Estimated by a model fitted to DFT

estimated r2SCAN+rVV10 gives the BaHfN₂(001) [P4/nmm]/BaTiO₃(100) [P4mm] interface a work of interfacial separation of 3 J m-2.
estimated r2SCAN+rVV10 gives Fd-3m HfMo2(100) on Fm-3m TbN(100) (remark: this method failed a lab check: work of separation) a work of interfacial separation of 3.1 J m-2.
estimated r2SCAN+rVV10 predicts that the NbPd₃(001) [I4/mmm]/TmOI(001) [P4/nmm] interface (remark: this method failed a lab check: work of separation) has a work of interfacial separation of 1 J m-2.
estimated r2SCAN+rVV10 gives the Au(110) [Fm3̄m]/AlAs(111)B [F4̄3m] interface (remark: this method failed a lab check: work of separation) a work of interfacial separation of 2.1 J m-2.